glassy Si0.23As0.07Sb0.08Te0.62 / ML-HSE06 (remark: a learned potential made the glass) / estimated bandgap energy with band tails omitted: 1.62 eV
glassy As0.41Se0.39S0.2 / ML-HSE06 (remark: a learned potential made the glass) / estimated bandgap energy with band tails omitted: 2.30 eV
glassy SiYOxNy (Si:Y = 81:19, O:N = 60:40) / ML-HSE06 (remark: a learned potential made the glass) / estimated bandgap energy with band tails included: 4.47 eV
amorphous As38Ge16Si15S31 / ML-HSE06 (remark: a learned potential made the glass) / estimated bandgap energy with band tails omitted: 2.04 eV
glassy AlSiOxNy (Al:Si = 68:32, O:N = 78:22) / ML-r2SCAN (remark: a learned potential made the glass) / estimated bandgap energy with band tails included: 3.47 eV
glassy Ga0.21Ge0.18Sb0.61 / ML-r2SCAN+D3 (remark: a learned potential made the glass) / estimated bandgap energy with band tails omitted: 1.15 eV
glassy Ga0.12Ge0.21S0.67 / ML-r2SCAN+D3 (remark: a learned potential made the glass) / estimated bandgap energy with band tails omitted: 2.16 eV
glassy Ge0.12Sb0.38Se0.34S0.16 / ML-HSE06 (remark: a learned potential made the glass) / estimated bandgap energy with band tails omitted: 1.76 eV
glassy YSiLaOxNy (Y:Si:La = 52:37:11, O:N = 72:28) / ML-r2SCAN (remark: a learned potential made the glass) / estimated bandgap energy with band tails included: 3.29 eV
glassy GeLaOxNy (Ge:La = 63:37, O:N = 66:34) / ML-r2SCAN (remark: a learned potential made the glass) / estimated bandgap energy with band tails included: 2.92 eV
glassy Si0.59La0.19Y0.17Sc0.05O1.795 / ML-HSE06 (remark: a learned potential made the glass) / estimated bandgap energy with band tails included: 5.80 eV
glassy Ti0.7Sr0.3O1.7 / ML-r2SCAN (remark: a learned potential made the glass) / estimated bandgap energy with band tails included: 3.19 eV
glassy Ge0.36Sb0.33Te0.31 / ML-HSE06 (remark: a learned potential made the glass) / estimated bandgap energy with band tails omitted: 1.19 eV
amorphous Sb36Ga11Te53 / ML-HSE06 (remark: a learned potential made the glass) / estimated bandgap energy with band tails omitted: 1.29 eV
amorphous Si71Sr29 oxynitride with 24% N / ML-r2SCAN (remark: a learned potential made the glass) / estimated bandgap energy with band tails included: 3.46 eV
amorphous Ga65La35 oxide / ML-r2SCAN (remark: a learned potential made the glass) / estimated bandgap energy with band tails included: 3.62 eV
amorphous Ge49Al6Te13Se32 / ML-HSE06 (remark: a learned potential made the glass) / estimated bandgap energy with band tails omitted: 1.61 eV
amorphous As93Ti7 oxynitride with 16% N / ML-HSE06 (remark: a learned potential made the glass) / estimated bandgap energy with band tails included: 3.38 eV
glassy Sb0.29Te0.71 / ML-HSE06 (remark: a learned potential made the glass) / estimated bandgap energy with band tails omitted: 1.10 eV
glassy Si0.13As0.2Te0.46Se0.21 / ML-HSE06 (remark: a learned potential made the glass) / estimated bandgap energy with band tails omitted: 1.69 eV
glassy Sb0.21Te0.07S0.72 / ML-HSE06 (remark: a learned potential made the glass) / estimated bandgap energy with band tails omitted: 1.86 eV
glassy La0.61Al0.21Si0.18O1.59 / ML-HSE06 (remark: a learned potential made the glass) / estimated bandgap energy with band tails included: 5.30 eV
glassy As0.32Sb0.08Se0.35S0.25 / ML-HSE06 (remark: a learned potential made the glass) / estimated bandgap energy with band tails omitted: 2.23 eV
glassy Si0.38Y0.34La0.28O1.69 / ML-r2SCAN (remark: a learned potential made the glass) / estimated bandgap energy with band tails included: 4.47 eV
glassy Si0.14Te0.86 / ML-r2SCAN+D3 (remark: a learned potential made the glass) / estimated bandgap energy with band tails omitted: 1.00 eV
amorphous Ge47As22Se31 / ML-HSE06 (remark: a learned potential made the glass) / estimated bandgap energy with band tails omitted: 1.60 eV
glassy Ge0.22As0.36Sb0.1Se0.32 / ML-HSE06 (remark: a learned potential made the glass) / estimated bandgap energy with band tails omitted: 1.68 eV
glassy Mg0.59Si0.26Ta0.15O1.485 / ML-HSE06 (remark: a learned potential made the glass) / estimated bandgap energy with band tails included: 5.22 eV
glassy SiYOxNy (Si:Y = 78:22, O:N = 86:14) / ML-r2SCAN (remark: a learned potential made the glass) / estimated bandgap energy with band tails included: 3.94 eV
amorphous Si52Rh48 oxide / ML-HSE06 (remark: a learned potential made the glass) / estimated bandgap energy with band tails included: 4.26 eV
amorphous Si62Y23Al9Ti6 oxide / ML-r2SCAN (remark: a learned potential made the glass) / estimated bandgap energy with band tails included: 3.61 eV
glassy Sc0.15Si0.24S0.61 / ML-HSE06 (remark: a learned potential made the glass) / estimated bandgap energy with band tails omitted: 3.41 eV